Properties predicted by machine learning for materials that may not exist (not first-principles results).

When La₂Y₂CuGe₄Pd₄Rh₂ [P2₁/m, No. 11] is calculated with ML-DFT (r2SCAN), the Debye temperature is 281 K. When Y₂Mg₃Ir₂B₄ [Fmmm, No. 69] is calculated with ML-DFT (r2SCAN), the Debye temperature is 395 K. We ran ML-DFT (r2SCAN) on ScMgInHf [Pmmm] and found that its Debye temperature is 313 K. We ran ML-DFT (r2SCAN) on Sc₂Se₂Te [Immm, No. 71] and found that its Debye temperature is 290 K. We ran ML-DFT (r2SCAN) on Sc3AgO [P63/mmc] and found that its Debye temperature is 428 K. We ran ML-DFT (r2SCAN) on CaHf2WC4 [P2/m] and found that its Debye temperature is 544 K. When MgNb₃Te₆ [P6₃22, No. 182] is calculated with ML-DFT (r2SCAN), the Debye temperature is 254 K. When HfCoSn₂ [P4/nmm, No. 129] is calculated with ML-DFT (r2SCAN), the Debye temperature is 275 K. We ran ML-r2SCAN+U on Tm₂Ti₂O₇ [Fd3̄m, No. 227] and found that its Debye temperature is 595 K. We ran ML-DFT (r2SCAN) on BaCa₃BeSnO₇ [I4̄m2, No. 119] and found that its Debye temperature is 509 K. We ran ML-DFT (r2SCAN) on LuPd₅ [Cmmm, No. 65] and found that its Debye temperature is 284 K. When Li₂AlGeTe₄ [I4̄2m, No. 121] is calculated with ML-r2SCAN+rVV10, the Debye temperature is 149 K. We ran ML-DFT (r2SCAN) on Rh3Pt4Cu2 [C2/m] and found that its Debye temperature is 332 K. When Y4ZnAl12 [Im-3m] is calculated with ML-DFT (r2SCAN), the Debye temperature is 426 K. We ran ML-DFT (r2SCAN) on CoPt₂Cu [R3̄m, No. 166] and found that its Debye temperature is 331 K. We ran ML-DFT (r2SCAN) on La₂CoCrO₆ [P2₁/c, No. 14] and found that its Debye temperature is 539 K. When TlCu₇S₁₂ [I4̄m2, No. 119] is calculated with ML-DFT (r2SCAN), the Debye temperature is 306 K. We ran ML-r2SCAN+U on Sr₂Mn₃Cu₅Te₄O₆ [P1, No. 1] and found that its Debye temperature is 259 K. When Hf₅Rh₄Zn [P4/mmm, No. 123] is calculated with ML-DFT (r2SCAN), the Debye temperature is 232 K. We ran ML-DFT (r2SCAN) on Y₃Ni₃GeC₂ [R3̄c, No. 167] and found that its Debye temperature is 399 K. When AgScSnTeO2 [Cmcm] is calculated with ML-DFT (r2SCAN), the Debye temperature is 278 K. We ran ML-DFT (r2SCAN) on YCuS₂ [Pnma, No. 62] and found that its Debye temperature is 334 K. When ScCrGe₃ [Fd3̄m, No. 227] is calculated with ML-DFT (r2SCAN), the Debye temperature is 377 K. We ran ML-DFT (r2SCAN) on Ir2MnZn9 [P4/mmm] and found that its Debye temperature is 322 K. When BiPd [Cmcm, No. 63] is calculated with ML-DFT (r2SCAN), the Debye temperature is 162 K. When Ni₉AgZn₂ [P4/mmm, No. 123] is calculated with ML-DFT (r2SCAN), the Debye temperature is 418 K. When Zr₂Al₇Fe [I4/mmm, No. 139] is calculated with ML-DFT (r2SCAN), the Debye temperature is 562 K. When BaTi7Co2P4S4 [I4/mmm] is calculated with ML-DFT (r2SCAN), the Debye temperature is 460 K. We ran ML-r2SCAN+rVV10 on CdLa₂GaN [P4/mmm, No. 123] and found that its Debye temperature is 282 K. When Nb3SiN [Cmcm] is calculated with ML-DFT (r2SCAN), the Debye temperature is 553 K. We ran ML-DFT (r2SCAN) on FeCu₂Au₂ [I4/mmm, No. 139] and found that its Debye temperature is 229 K. When Ta₄AlGeC₂ [P6̄m2, No. 187] is calculated with ML-DFT (r2SCAN), the Debye temperature is 406 K.